Surrogate-model predictions

Task: estimate the estimated r2SCAN+rVV10 result for Pt3Sn(111) deposited on Ta-terminated Ta2N(0001) (remark: this method has passed no lab check, and failed one on pairs that react).
Answer: work of separation 5.5 J/m²

Task: estimate the estimated r2SCAN+rVV10 result for hexagonal MgB2(10-11) on tetragonal Sn(110).
Answer: work of separation 1.4 J/m²

Task: estimate the estimated r2SCAN+rVV10 result for R-3m CaCN2(01-12) on Fddd Sc2Se3(001).
Answer: work of separation 1 J/m²

Task: estimate the estimated r2SCAN+rVV10 result for hexagonal SrPd5(10-10) on hexagonal Ti3Se4(11-20).
Answer: work of separation 1.7 J/m²

Task: estimate the estimated r2SCAN+rVV10 result for P63/mmc La(0001) on R-3m Ca2PI(0001) (remark: this method failed a lab check: work of separation).
Answer: work of separation 0.5 J/m²

Task: estimate the estimated r2SCAN+rVV10 result for body-centered cubic Li(110) on cubic VN(100).
Answer: work of separation 1.9 J/m²

Task: estimate the estimated r2SCAN+rVV10 result for tetragonal AgLaOS(102) on defect chalcopyrite ZnAl2Te4(100).
Answer: work of separation 0.4 J/m²

Task: estimate the estimated r2SCAN+rVV10 result for rhombohedral PdCoO2(01-12) on bcc Cr(100).
Answer: work of separation 3.4 J/m²